Estimates, from a fitted model

# ML-estimated band gap energy [electron volts]; ML-estimated enthalpy of formation [eV/atom]; ML-estimated highest phonon frequency [cm^-1]; ML-estimated thermal expansion coefficient α [10⁻⁶/K]
Na3AsO3S | 3.84 -1.69 830 26.8
P21/c Al0.4Rh1.6O3 | 1.83 -1.41 710 6.9
Ba3Se3ClO8 | 4.49 -2.12 790 21.9
CuAs2O6 | 2.74 -1.29 830 8.5
Mg2YbCr3O11 | 1.73 -2.41 980 7.3
C2/m K5TcO6 | 1.99 -1.77 700 30.0
NaScF2S6 | 2.37 -1.38 610 23.1
SrScB2H11 | 4.64 -0.38 2500 19.1